Estimated by a model fitted to DFT

ML-estimated r2SCAN+rVV10 gives the Al(001)/β-gallia-type Ga$_{2}$O$_{3}$(100) interface (remark: this method failed a lab check: a work of adhesion's change between two substrates) a work of interfacial separation per unit area of 0.69 J m⁻².
ML-estimated r2SCAN+rVV10 predicts that a film of Ti$_{3}$Al(10$\bar{1}$0) on Ba$_{2}$ZrO$_{4}$(110) (remark: this method failed a lab check: work of separation) has an interface separation energy of 1.85 J m⁻².
ML-estimated r2SCAN+rVV10 gives a film of MnGa(001) on W$_{2}$C(111) an interface separation energy of 4.29 J m⁻².
ML-estimated r2SCAN+rVV10 gives a film of Pt$_{2}$Ge(10$\bar{1}$0) on Pd$_{2}$Ge(10$\bar{1}$0) an interface separation energy of 3.7 J m⁻².
ML-estimated r2SCAN+rVV10 predicts that a film of tetragonal BaTiO$_{3}$(210) on PbS(110) has an interface separation energy of 0.86 J m⁻².
ML-estimated r2SCAN+rVV10 gives a film of NbIr$_{3}$(110) on ilmenite-type CaSnO$_{3}$(0001) (remark: this method failed a lab check: work of separation) an interface separation energy of 1.28 J m⁻².
ML-estimated r2SCAN+rVV10 predicts that a film of Cr$_{5}$B$_{3}$(001) on Ni$_{3}$Ge(100) has an interface separation energy of 6.5 J m⁻².
ML-estimated r2SCAN+rVV10 predicts that a film of AlInAs$_{2}$(100) [zincblende (110)] on Ca$_{3}$PN(110) has an interface separation energy of 0.92 J m⁻².